Machine-learning estimates, not calculations

P6222 TaGe2(0001) on R-3m Ca2PI(0001) by surrogate r²SCAN+rVV10 (remark: this method failed a lab check: work of separation) => interface separation energy 0.49 J m⁻²
P63/mmc Hf(0001) on P42/mnm SnO2(100) by surrogate r²SCAN+rVV10 (remark: this method failed a lab check: work of separation) => interface separation energy 5.62 J m⁻²
P-62m TaN(10-10) covered by Pnma PtGe(001) by surrogate r²SCAN+rVV10 => interface separation energy 2.94 J m⁻²
Pm-3m NdCd(100) on I-43d Cu15Si4(110) by surrogate r²SCAN+rVV10 => interface separation energy 2.86 J m⁻²